Estimates, from a fitted model

Columns: ML-estimated room-temperature resistivity [μΩ·cm]; ML-estimated volume per atom V₀ [Å^3]
ZrAlPt | 128 17.5
Ru4Rh2O (ruthenium rhodium oxide) | 22.2 13.1
intermetallic Zn3Bi2 | 414 26
ZrN0.574C0.246 (Fm-3m) | 53 13.3
intermetallic Zr6Al2Co | 84 20
intermetallic Y3Co8In4 | 95 17.0
CeIn4N (cerium indium nitride) (Cmcm) | 68 23
TmGe2W2 | 129 17.5